Approximate values from a learned model for real and hypothetical materials

We ran ML-DFT (r2SCAN) on tetragonal Al4Ca5Ge (P4/mmm, no. 123) and found that its sunlight absorbed by an opaque piece is 35.8 %.
When Ca12Fe5Au (C2/m) is calculated with ML-r2SCAN+rVV10, the highest plasma frequency is 2.02 eV.
When orthorhombic Pr6N3S4Cl (Pnma, no. 62) is calculated with ML-DFT (r2SCAN), the elastic constant (C66) is 32.4 GPa.
We ran ML-DFT (r2SCAN) on triclinic TlCd7P16 (P1, no. 1) and found that its electron polaron binding is 12 meV.
When Rb2Ge2S5 (C2/c) is calculated with ML-r2SCAN+rVV10, the isochoric specific heat at 298 K is 0.425 J/(g K).
We ran ML-r2SCAN+rVV10 on cubic BiLa3O6 (Ia-3, no. 206) and found that its net moment is 0.000 μB/atom.
We ran ML-DFT (r2SCAN) on monoclinic BiPdMg4 (C2/c, no. 15) and found that its permittivity at 633 nm (ε2) is 23.9.
We ran ML-r2SCAN+rVV10 on BaSbPH4O6 (P-1) and found that its highest phonon frequency is 3329 cm-1.